Estimates from a network trained on simulations for known or invented materials

| compound | functional | interface energy [J/m2] |
|---|---|---|
| Sc3RuC4 on a Ge(001) substrate | ML-r2SCAN meta-GGA | 0.02 |
| BeAu on an AlN(10-10) substrate | ML-r2SCAN meta-GGA | 1.43 |
| LaTe on an AlGaAs2(001) substrate | ML-r2SCAN meta-GGA | 0.17 |
| CuAl on an AlN(0001) substrate | ML-r2SCAN meta-GGA | 1.97 |
| V3B2 on an AlGaN2(0001) substrate | ML-r2SCAN meta-GGA | 1.61 |
| Mo2S3 on a c-BN(001) substrate | ML-r2SCAN meta-GGA | 3.99 |
| Cr on an AlGaN2(000-1) substrate | ML-r2SCAN meta-GGA | 1.80 |
| MgY on β-Ga2O3(100) | ML-r2SCAN meta-GGA | -6.06 |
| Yb on a c-BN(110) substrate | ML-r2SCAN meta-GGA | 2.48 |
| MoIr on CdZnTe2(001) | ML-r2SCAN meta-GGA | 1.47 |
| ScRh on a GaSb(110) substrate | ML-r2SCAN meta-GGA | 0.43 |
| PtGa2 on an InAs(001) substrate | ML-r2SCAN meta-GGA | 0.78 |
| ScPd on a 3C-SiC(001) substrate | ML-r2SCAN meta-GGA | 1.26 |
| La on a c-BN(001) substrate | ML-r2SCAN meta-GGA | 1.87 |
| YRh on a 6H-SiC(000-1) substrate | ML-r2SCAN meta-GGA | 1.28 |
| Ni3Ge on an AlGaN2(000-1) substrate | ML-r2SCAN meta-GGA | 2.11 |